# Properties predicted by machine learning for known or invented materials

ML-r²SCAN+rVV10 run on non-crystalline Si26.3Sr13.6O48.1N12 (remark: a learned potential made the glass) finished: formation energy = -2.7 eV/atom
ML-r²SCAN+rVV10 run on amorphous Ta65Bi20Mg15 oxide (remark: a learned potential made the glass) finished: formation energy = -2.8 eV/atom
ML-r²SCAN+rVV10 run on non-crystalline silicon-tellurium-selenium (9 at.% Si, 57 at.% Te and 34 at.% Se) (remark: a learned potential made the glass) finished: formation energy = 0.0 eV/atom
ML-r²SCAN+rVV10 run on non-crystalline silver-arsenic-antimony-sulfur (16 at.% Ag, 28 at.% As, 29 at.% Sb and 27 at.% S) (remark: a learned potential made the glass) finished: formation energy = 0.0 eV/atom
ML-r²SCAN run on amorphous Co84B8Sc8 (remark: a learned potential made the glass) finished: formation energy = 0.0 eV/atom
ML-r²SCAN+rVV10 run on non-crystalline Sr22Al15.1Si6O56.8 (remark: a learned potential made the glass) finished: formation energy = -3.2 eV/atom
ML-r²SCAN+rVV10 run on non-crystalline B36Ba13.3O17.2N33.4 (remark: a learned potential made the glass) finished: formation energy = -1.7 eV/atom
ML-r²SCAN run on non-crystalline zirconium-tantalum-nickel-nitrogen (56 at.% Zr, 21 at.% Ta, 10 at.% Ni and 13 at.% N) (remark: a learned potential made the glass) finished: formation energy = -0.4 eV/atom
ML-r²SCAN+rVV10 run on non-crystalline phosphorus-nitrogen-hydrogen (85 at.% P, 4 at.% N and 11 at.% H, density 2.364 g/cm³) (remark: a learned potential made the glass) finished: formation energy = 0.2 eV/atom
ML-r²SCAN run on non-crystalline tungsten-nitrogen (42 at.% W and 58 at.% N) (remark: a learned potential made the glass) finished: formation energy = -0.3 eV/atom
ML-r²SCAN+rVV10 run on non-crystalline germanium-antimony-selenium-sulfur (19 at.% Ge, 32 at.% Sb, 42 at.% Se and 7 at.% S) (remark: a learned potential made the glass) finished: formation energy = -0.1 eV/atom
ML-r²SCAN+rVV10 run on non-crystalline niobium-silicon (31 at.% Nb and 69 at.% Si, density 2.395 g/cm³) (remark: a learned potential made the glass) finished: formation energy = 0.0 eV/atom
ML-r²SCAN+rVV10 run on amorphous Si59Sr33Y8 oxide (remark: a learned potential made the glass) finished: formation energy = -3.2 eV/atom
ML-r²SCAN+rVV10 run on non-crystalline arsenic-antimony-tellurium (18 at.% As, 10 at.% Sb and 72 at.% Te) (remark: a learned potential made the glass) finished: formation energy = 0.1 eV/atom
ML-r²SCAN+rVV10 run on amorphous B73Zn18Fe9 oxide (remark: a learned potential made the glass) finished: formation energy = -2.4 eV/atom
ML-r²SCAN+rVV10 run on non-crystalline tin-germanium-tellurium (11 at.% Sn, 18 at.% Ge and 71 at.% Te) (remark: a learned potential made the glass) finished: formation energy = 0.0 eV/atom
ML-r²SCAN+rVV10 run on non-crystalline Si25.1Zn11.7Ca3.6O47.6N11.9 (remark: a learned potential made the glass) finished: formation energy = -2.3 eV/atom
ML-r²SCAN+rVV10 run on amorphous Sb6Se86In8 (remark: a learned potential made the glass) finished: formation energy = 0.0 eV/atom
ML-r²SCAN+rVV10 run on non-crystalline tungsten-silicon-hydrogen (13 at.% W, 73 at.% Si and 14 at.% H, density 2.402 g/cm³) (remark: a learned potential made the glass) finished: formation energy = 0.2 eV/atom
ML-r²SCAN+rVV10 run on non-crystalline antimony-boron-selenium (50 at.% Sb, 24 at.% B and 26 at.% Se) (remark: a learned potential made the glass) finished: formation energy = 0.0 eV/atom
ML-r²SCAN+rVV10 run on non-crystalline germanium-silicon-arsenic-sulfur (39 at.% Ge, 17 at.% Si, 23 at.% As and 21 at.% S) (remark: a learned potential made the glass) finished: formation energy = -0.1 eV/atom
ML-r²SCAN+rVV10 run on non-crystalline germanium-antimony-tellurium-selenium (21 at.% Ge, 27 at.% Sb, 41 at.% Te and 11 at.% Se) (remark: a learned potential made the glass) finished: formation energy = 0.0 eV/atom
ML-r²SCAN+rVV10 run on amorphous Zr83Ti11La6 oxide (remark: a learned potential made the glass) finished: formation energy = -3.7 eV/atom
ML-r²SCAN+rVV10 run on amorphous Si71Mg19Nb6Y4 oxynitride with 15% N (remark: a learned potential made the glass) finished: formation energy = -2.7 eV/atom
ML-r²SCAN+rVV10 run on non-crystalline indium-nitrogen-hydrogen (27 at.% In, 11 at.% N and 62 at.% H, density 2.272 g/cm³) (remark: a learned potential made the glass) finished: formation energy = 0.0 eV/atom
ML-r²SCAN+rVV10 run on non-crystalline Zr13.3Ge12.2Ga7.3In2.1O65.1 (remark: a learned potential made the glass) finished: formation energy = -2.5 eV/atom
ML-r²SCAN+rVV10 run on non-crystalline SiC0.37 (density 2.833 g/cm³) (remark: a learned potential made the glass) finished: formation energy = 0.2 eV/atom
ML-r²SCAN+rVV10 run on non-crystalline antimony-tellurium-selenium (48 at.% Sb, 19 at.% Te and 33 at.% Se) (remark: a learned potential made the glass) finished: formation energy = -0.1 eV/atom
ML-r²SCAN+rVV10 run on non-crystalline Si22.1Al12.9La5.2O36.5N23.3 (remark: a learned potential made the glass) finished: formation energy = -2.4 eV/atom
ML-r²SCAN+rVV10 run on non-crystalline Si25.9Mg6.3P2.8O65 (remark: a learned potential made the glass) finished: formation energy = -2.9 eV/atom
ML-r²SCAN+rVV10 run on non-crystalline Al27.2Ca16O56.8 (remark: a learned potential made the glass) finished: formation energy = -3.3 eV/atom
ML-r²SCAN+rVV10 run on amorphous Ge11Se57S26Te6 (remark: a learned potential made the glass) finished: formation energy = 0.0 eV/atom